C8H4TiO4 in P2/c, No. 13 | ML-r2SCAN+rVV10 | largest frequency gap in the phonon band structure: 1507 cm^-1
SrMnN3 in C2/m, No. 12 | ML-DFT (r2SCAN) | largest frequency gap in the phonon band structure: 657 cm^-1
CaHCl in P-1, No. 2 | ML-DFT (r2SCAN) | largest frequency gap in the phonon band structure: 425 cm^-1
Hf3TiSnO10 in Cm, No. 8 | ML-DFT (r2SCAN) | largest frequency gap in the phonon band structure: 1 cm^-1
SrScSiBO6 in P2_1/c, No. 14 | ML-DFT (r2SCAN) | largest frequency gap in the phonon band structure: 89 cm^-1
Mg5NiO6 in C2/m, No. 12 | ML-r2SCAN+U | largest frequency gap in the phonon band structure: 2 cm^-1
MgCl2 in Pna21 | ML-r2SCAN+rVV10 | largest frequency gap in the phonon band structure: 25 cm^-1
CaAgSb in P-62m, No. 189 | ML-DFT (r2SCAN) | largest frequency gap in the phonon band structure: 3 cm^-1